# Learned estimates of DFT results for possibly hypothetical materials (not calculations)

orthorhombic CsCuS2 in Pnma | ML-r²SCAN+rVV10 and r²SCAN | max. polar LO freq.: 419 cm⁻¹
orthorhombic Ta4RuC2 in Cmcm | ML-DFT-r2SCAN | interband part of Im ε(ω) at a photon energy of 1 eV: 40.3
rhombohedral Ra2ZnIrO6 in R-3 | ML-DFT-HSE06 | predicted E_g^dir: 1.90 eV
PdSi3 in Cmcm | ML-DFT-r2SCAN | N(E_F): 0.244 per eV per atom
monoclinic rubidium tetrachlorozincate in P21/m | ML-r²SCAN+rVV10 and r²SCAN | I_IR of the strongest band: 129 km/mol
orthorhombic Ba16Cu3Pt6Rh in Imm2 | ML-DFT-r2SCAN | color coordinate L*: 69.3
orthorhombic NiAs2O4 in Ima2 | ML-r²SCAN+U | predicted volume deformation potential of the minimum direct band gap: 1.36 eV
tetragonal Fr2RbZrOF5 in I4mm | ML-r²SCAN shifted to the HSE06 gap | threshold energy for direct absorption of 1 per micrometer: 6.43 eV
cubic Fr2PaUSe6 in Fm-3m | ML-r²SCAN+rVV10 | predicted band gap in the presence of spin-orbit coupling: 0.41 eV
Y2AsP in R-3m | ML-DFT-r2SCAN | reflectance at 550 nm: 34.8 %
rhombohedral SrHfBi2 in R-3m | ML-r²SCAN+rVV10 | C44: 45.3 GPa
Pd4GaSb5 in C2/m | ML-DFT-r2SCAN | resistivity scaling figure of merit ρλ for the best axis: 14.7 ×10⁻¹⁶ Ω m²